Machine-learning estimates, not calculations

ML-predicted r2SCAN+rVV10 gives tetragonal TaO2(100) on top of rhombohedral MoS2(0001) (remark: this method failed a lab check: work of separation) a W_sep of 0.3 J/m².
ML-predicted r2SCAN+rVV10 predicts that orthorhombic Pd3S(110) on top of fcc Cu(111) has a W_sep of 2.53 J/m².
ML-predicted r2SCAN+rVV10 predicts that body-centered cubic Mo(100) on top of cubic LaNi2(110) has a W_sep of 3.67 J/m².
ML-predicted r2SCAN+rVV10 predicts that orthorhombic WTe2(001) on top of hexagonal GaN(10-10) (remark: this method failed a lab check: work of separation) has a W_sep of 0.43 J/m².
ML-predicted r2SCAN+rVV10 gives tetragonal Cu2ZnGeS4(001) on top of layered hexagonal MgMoN2(10-12) a W_sep of 0.73 J/m².
ML-predicted r2SCAN+rVV10 predicts that a Rh(111)/ZrN(110) stack (remark: this method has passed no lab check, and failed one on pairs that react) has a W_sep of 4.14 J/m².
ML-predicted r2SCAN+rVV10 gives Sr(001) on TaN-ended TaN(0001) (ε-TaN structure) (remark: this method has passed no lab check, and failed one on pairs that react) a W_sep of 2.48 J/m².
ML-predicted r2SCAN+rVV10 gives body-centered cubic Mo(100) on top of cubic YB12(110) a W_sep of 5.11 J/m².
ML-predicted r2SCAN+rVV10 predicts that face-centered cubic Pt(100) on top of hexagonal WN(10-10) has a W_sep of 2.71 J/m².
ML-predicted r2SCAN+rVV10 gives Fm-3m Rh(110) on Pm-3m Cu3Au(110) a W_sep of 4.87 J/m².
ML-predicted r2SCAN+rVV10 gives P41212 Ti5Si4(001) on Pm-3m FeCo(110) a W_sep of 3.81 J/m².
ML-predicted r2SCAN+rVV10 gives cubic BN(110) on top of monoclinic Lu2WO6(001) a W_sep of 2.31 J/m².
ML-predicted r2SCAN+rVV10 predicts that cubic LaZn(100) on top of trigonal Ag2F(10-10) has a W_sep of 3.53 J/m².
ML-predicted r2SCAN+rVV10 predicts that cubic Laves phase YPt2(110) on top of L12 NbRh3(110) has a W_sep of 4.61 J/m².
ML-predicted r2SCAN+rVV10 gives P63/mmc MoTe2(0001) on Cmcm SnSe(010) a W_sep of 0.4 J/m².
ML-predicted r2SCAN+rVV10 predicts that Pnnm RuP2(101) on Pnma SrZrO3(010) has a W_sep of 1.66 J/m².
ML-predicted r2SCAN+rVV10 predicts that Ir(111) on BN(0001) (layered boron nitride structure) (remark: this method failed its lab check) has a W_sep of 0.44 J/m².
ML-predicted r2SCAN+rVV10 gives cubic NbC(100) on top of hexagonal PtSb(10-10) a W_sep of 0.99 J/m².
ML-predicted r2SCAN+rVV10 gives tetragonal PbTiO3(100) on top of rhombohedral Sb2Te3(0001) a W_sep of 0.36 J/m².
ML-predicted r2SCAN+rVV10 gives cubic Fe(110) on top of orthorhombic HfSi(110) a W_sep of 3.46 J/m².
ML-predicted r2SCAN+rVV10 gives Hf(0001) on Li2CO3(001) (zabuyelite structure) (remark: this method failed a lab check: a work of adhesion's change between two substrates) a W_sep of 0.48 J/m².
ML-predicted r2SCAN+rVV10 predicts that a V(110)/SrO(110) stack (remark: this method failed a lab check: a work of adhesion's change between two substrates) has a W_sep of 1.96 J/m².
ML-predicted r2SCAN+rVV10 gives I4/mmm TiAl3(112) on Fm-3m Ni(111) a W_sep of 4.27 J/m².
ML-predicted r2SCAN+rVV10 predicts that CsCl-type TiRe(100) on top of trigonal IrGe4(10-11) has a W_sep of 4.26 J/m².
ML-predicted r2SCAN+rVV10 gives face-centered cubic Au(111) on top of rhombohedral MgAl2Se4(0001) (remark: this method failed a lab check: work of separation) a W_sep of 0.44 J/m².
ML-predicted r2SCAN+rVV10 gives a Zr(0001)/Y2SiO5(001) stack (remark: this method failed a lab check: a work of adhesion's change between two substrates) a W_sep of 1.71 J/m².
ML-predicted r2SCAN+rVV10 gives hexagonal close-packed Os(0001) on top of tetragonal Cu2HgGeS4(103) (remark: this method failed a lab check: work of separation) a W_sep of 2.88 J/m².
ML-predicted r2SCAN+rVV10 predicts that tetragonal Hf2Ge(211) on top of cubic ZrC(100) has a W_sep of 2.47 J/m².
ML-predicted r2SCAN+rVV10 predicts that I4/mcm Mo5Si3(110) on P-4m2 Ga2AsP(100) [zincblende (110)] (remark: this method failed a lab check: work of separation) has a W_sep of 2.16 J/m².
ML-predicted r2SCAN+rVV10 gives marcasite-type NiSb2(010) on top of cubic LuS(100) a W_sep of 1.36 J/m².
ML-predicted r2SCAN+rVV10 predicts that tetragonal FePd(001) on top of orthorhombic CaZrO3(010) (remark: this method failed a lab check: work of separation) has a W_sep of 2.25 J/m².
ML-predicted r2SCAN+rVV10 gives hexagonal NbSi2(10-10) on top of cubic ZrRu(100) a W_sep of 4.94 J/m².